## FrNa3Fe4Te4O20 (C2/c)
ML-r2SCANh results
remark: without LO-TO splitting
highest-frequency Γ mode without LO–TO splitting: 801 cm^-1

## orthorhombic BeSnN2 (Pna2_1, #33)
ML-r²SCAN results
remark: without LO-TO splitting
highest-frequency Γ mode without LO–TO splitting: 796 cm^-1

## ErRu4Sn6 (I-42m)
ML-r²SCAN results
remark: without LO-TO splitting
highest-frequency Γ mode without LO–TO splitting: 261 cm^-1

## orthorhombic K6CaLu2H14 (Pmc2_1, #26)
ML-r²SCAN results
remark: without LO-TO splitting
highest-frequency Γ mode without LO–TO splitting: 1483 cm^-1

## rhombohedral MgFe3(CO3)4 (R3, #146)
ML-r2SCAN+U results
remark: without LO-TO splitting
highest-frequency Γ mode without LO–TO splitting: 1501 cm^-1

## monoclinic LiDyMo2O8 (P2/c, #13)
ML-r²SCAN results
remark: without LO-TO splitting
highest-frequency Γ mode without LO–TO splitting: 922 cm^-1

## TlErTe2 (P63/mmc)
ML-r2SCAN+rVV10 results
remark: without LO-TO splitting
highest-frequency Γ mode without LO–TO splitting: 150 cm^-1

## BaCa4Ni3O8 (Pnma)
ML-r2SCANh results
remark: without LO-TO splitting
highest-frequency Γ mode without LO–TO splitting: 658 cm^-1

## rhombohedral Mn3CoScO6 (R-3c, #167)
ML-r2SCAN+U results
remark: without LO-TO splitting
highest-frequency Γ mode without LO–TO splitting: 623 cm^-1

## Sr3SiO5 (P4/ncc)
ML-r2SCAN0 results
remark: without LO-TO splitting
highest-frequency Γ mode without LO–TO splitting: 1000 cm^-1

## tetragonal Sr3Mg3Fe4O12 (I4/mmm, #139)
ML-r²SCAN results
remark: without LO-TO splitting
highest-frequency Γ mode without LO–TO splitting: 743 cm^-1

## rhombohedral Ba7Ti(GaO3)6 (R-3, #148)
ML-r²SCAN results
remark: without LO-TO splitting
highest-frequency Γ mode without LO–TO splitting: 792 cm^-1

## orthorhombic CaCuNi14O16 (Pmmm, #47)
ML-r²SCAN results
remark: without LO-TO splitting
highest-frequency Γ mode without LO–TO splitting: 589 cm^-1

## hexagonal Bi3(TeO6)(LaO3) (P6_3, #173)
ML-r²SCAN results
remark: without LO-TO splitting
highest-frequency Γ mode without LO–TO splitting: 726 cm^-1

## Li2AlGaSi4O12 (Pnma)
ML-HSE06 results
remark: without LO-TO splitting
highest-frequency Γ mode without LO–TO splitting: 1201 cm^-1

## triclinic La2MgNbAl11O23 (P1, #1)
ML-PBE0 results
remark: without LO-TO splitting
highest-frequency Γ mode without LO–TO splitting: 923 cm^-1

## Rb2TiI2Br4O18 (C2/c)
ML-r²SCAN results
remark: without LO-TO splitting
highest-frequency Γ mode without LO–TO splitting: 911 cm^-1

## monoclinic GeMn2O6 (Cm, #8)
ML-r2SCANh results
remark: without LO-TO splitting
highest-frequency Γ mode without LO–TO splitting: 787 cm^-1

## triclinic La5Y11O24 (P1, #1)
ML-r²SCAN results
remark: without LO-TO splitting
highest-frequency Γ mode without LO–TO splitting: 586 cm^-1

## orthorhombic Pd2S (Pnnm, #58)
ML-r²SCAN results
remark: without LO-TO splitting
highest-frequency Γ mode without LO–TO splitting: 365 cm^-1

## hexagonal SrNb4O11 (P6_322, #182)
ML-B3LYP results
remark: without LO-TO splitting
highest-frequency Γ mode without LO–TO splitting: 901 cm^-1

## rhombohedral Ta3Sb(PO4)6 (R3, #146)
ML-r²SCAN results
remark: without LO-TO splitting
highest-frequency Γ mode without LO–TO splitting: 1274 cm^-1

## monoclinic Lu2Zr2O7 (C2/m, #12)
ML-r²SCAN results
remark: without LO-TO splitting
highest-frequency Γ mode without LO–TO splitting: 844 cm^-1

## hexagonal AgGaS2 (P6_3/mmc, #194)
ML-r²SCAN results
remark: without LO-TO splitting
highest-frequency Γ mode without LO–TO splitting: 383 cm^-1